Machine-learning estimates, not calculations

{"compound": "hexagonal NiSb (10-11)/orthorhombic PdSe2 (001)", "method": "ML-r2SCAN+rVV10", "remark": "this method failed a lab check: work of separation", "separation work [J m-2]": 1.22}
{"compound": "AgMg(110) on Mo2C(111) (ζ-Fe2N structure)", "method": "ML-r2SCAN+rVV10", "remark": "this method has passed no lab check, and failed one on pairs that react", "ideal work of separation (W_sep) [J m-2]": 2.42}
{"compound": "Pt3Sn (111)/orthorhombic perovskite-type NaTaO3 (001)", "method": "ML-r2SCAN+rVV10", "remark": "this method failed a lab check: a work of adhesion's change between two substrates", "ideal work of separation (W_sep) [J m-2]": 0.84}
{"compound": "rhombohedral Bi2Te3 (0001)/tetragonal WO3 (001)", "method": "ML-r2SCAN+rVV10", "separation work [J m-2]": 0.24}
{"compound": "cubic LaTe (100)/hexagonal MgB2 (0001)", "method": "ML-r2SCAN+rVV10", "separation work [J m-2]": 2.66}
{"compound": "Cmc21 Mg2PN3(100) on R-3m NaScO2(0001)", "method": "ML-r2SCAN+rVV10", "separation work [J m-2]": 1.12}
{"compound": "Tl (0001)/HfO2 (110) (polar orthorhombic hafnia type)", "method": "ML-r2SCAN+rVV10", "remark": "this method failed a lab check: a work of adhesion's change between two substrates", "ideal work of separation (W_sep) [J m-2]": 0.77}
{"compound": "hexagonal TaSi2 (0001)/oP10-CrB4 (001)", "method": "ML-r2SCAN+rVV10", "separation work [J m-2]": 4.11}